Surrogate-model predictions

ML-predicted r2SCAN+rVV10 run on GaN(110) (F-43m) with a ThGe(100) (Fm-3m) overlayer (remark: this method failed a lab check: work of separation) finished: interface separation energy = 1.86 J m-2
ML-predicted r2SCAN+rVV10 run on SiO2(100) (I-42d) with a MoP(10-10) (P-6m2) overlayer (remark: this method failed a lab check: work of separation) finished: interface separation energy = 1.39 J m-2